{"formula": "La4Sc2O9", "sg": "P4/nmm, tetragonal", "xc": "ML-r2SCANh", "remark": "without LO-TO splitting", "ω_max(Γ) [cm⁻¹]": 732}
{"formula": "amorphous Si58B34Li8 oxide", "xc": "ML-r2SCAN+rVV10", "remark": "a learned potential made the glass", "Young's modulus [GPa]": 49.1}
{"formula": "Zr2Ag/6H-SiC(0001) Schottky contact", "xc": "ML-r2SCAN with HSE06 band edges", "remark": "this method failed a lab check", "φ_Bn [eV]": 1.01}
{"formula": "glassy 51.8La2O3-30Nb2O5-18.2TiO2 (mol%)", "xc": "ML-r2SCAN+rVV10", "remark": "a learned potential made the glass", "energy of formation from the elements [eV atom⁻¹]": -3.47}
{"formula": "Nd3NaSnSe7", "sg": "P63, hexagonal", "xc": "ML-r2SCAN+rVV10", "remark": "4f levels left out", "estimated band gap [eV]": 1.90}
{"formula": "amorphous Ge22Si28Se50", "xc": "ML-r2SCAN+rVV10", "remark": "a learned potential made the glass", "dens. [g/cm³]": 3.83}
{"formula": "Zr4GaN2", "sg": "P63/mmc", "case": "(0001) surface", "xc": "ML-r²SCAN", "work function Φ [eV]": 4.44}
{"formula": "BCu2Li2", "sg": "I41/amd", "xc": "ML-r²SCAN", "mean linear CTE at 300 K [×10⁻⁶ K⁻¹]": 20.6}
{"formula": "Ca14Zr3Ga7Ni14C8", "sg": "P3m1, trigonal", "case": "(11-20)-oriented surface", "xc": "ML-r²SCAN", "work function Φ [eV]": 3.13}
{"formula": "K3Bi2ScTe6", "sg": "C2/m, monoclinic", "xc": "ML-r2SCAN+rVV10", "estimated band gap [eV]": 1.86}
{"formula": "Ta6Ti2InSn", "sg": "R-3m, rhombohedral", "xc": "ML-r²SCAN", "resistivity ρ at 300 K [μΩ·cm]": 142}
{"formula": "PbGe0.75Ti0.25O3/Ca0.5Sr0.5ZrO3 heterostructure, (001) orientation, at the in-plane lattice constant of Sr0.5Ca0.5ZrO3", "xc": "an ML model of a dielectric-dependent hybrid with spin–orbit coupling", "remark": "this method failed a lab check", "conduction band discontinuity ΔE_c (positive if higher in Sr0.5Ca0.5ZrO3) [eV]": 2.24}
{"formula": "BaSc7Cr7O28(ClO4)", "sg": "Fmm2, orthorhombic", "case": "(120)-oriented surface", "xc": "ML-r²SCAN", "E_surf [J/m²]": 0.53}
{"formula": "NiP3 on SiGe(110)", "xc": "ML-r2SCAN with HSE06 band edges", "remark": "this method failed a lab check", "φ_Bn [eV]": 0.51}
{"formula": "Hf6Ti2N", "sg": "P-3m1, trigonal", "xc": "ML-r²SCAN", "bulk modulus K [GPa]": 124}
{"formula": "Na2LiSb", "sg": "P63/mmc", "case": "(11-22) surface", "xc": "an ML model of the study of adsorption in HSE06+D4 (starting from r2SCAN+rVV10's structures)", "adsorption energy E_ads of CO calculated using HSE06 with the D4 dispersion correction [eV]": -0.41}
{"formula": "β-In0.5Ga1.5O3/β-Al0.5Ga1.5O3 on β-In0.25Ga1.75O3(−201)", "xc": "an ML model of a dielectric-dependent hybrid with spin–orbit coupling", "remark": "this method failed a lab check", "conduction band discontinuity ΔE_c (positive if higher in β-Al0.5Ga1.5O3) [eV]": 0.39}
{"formula": "InSiAsO6", "sg": "P21/c, monoclinic", "xc": "ML-HSE06 with spin-orbit coupling where it matters, over all directions", "m_e* [mₑ]": 0.35}
{"formula": "icosahedral boron arsenide (B6As)", "case": "Se_As defect", "xc": "ML-HSE06", "remark": "further charges may be stable", "donor level (+1/0) above E_v [eV]": 2.45}
{"formula": "PrAlO3(01-12) (R-3c)/AlP(110) (F-43m) interface, lattice match 2", "xc": "ML-r2SCAN+rVV10 with HSE06 band edges", "remark": "4f levels left out", "valence band discontinuity ΔE_v (positive if higher in PrAlO3) [eV]": -1.91}
{"formula": "Mg15AsSi16O48", "sg": "Cm, monoclinic", "xc": "ML-HSE06", "estimated band gap [eV]": 2.34}
{"formula": "Mg2NdRuO6", "sg": "Pc, monoclinic", "xc": "ML-r2SCAN+rVV10, quasi-harmonic to first order", "direction-averaged linear expansion coefficient α_L(300 K) computed with the r2SCAN functional [×10⁻⁶ K⁻¹]": 7.6}
{"formula": "Al0.5625Ga0.4375Sb/AlAs on InAs(001)", "xc": "ML-HSE06 with spin–orbit coupling", "remark": "this method failed a lab check", "valence band discontinuity ΔE_v (positive if higher in Al0.5625Ga0.4375Sb) [eV]": 0.66}
{"formula": "Ag3Au3In", "sg": "Cm, monoclinic", "case": "interstitial In (In_i) diffusion, path: the easiest", "xc": "ML-r2SCAN on a learned potential's paths", "diffusion energy barrier [eV]": 0.29}